Properties predicted by machine learning for possibly hypothetical materials (not first-principles results).

[ML-DFT-r2SCAN] Pd5Ag3Au4 (P-4m2): real part of the dielectric constant at a wavelength of 633 nm = -7
[ML-DFT-r2SCAN] SnCa3GeTe4O4 (P-1, triclinic): r2SCAN gap without SOC = 0.4 eV
[ML-r2SCAN + spin-orbit coupling] BiSr12P23 (I41md, tetragonal): spin splitting of the conduction band = 1 meV
[ML-r2SCAN shifted to the HSE06 gap] Sc2CuO4 (I41/amd, tetragonal): index of refraction for c-polarized light (589 nm) = 2.1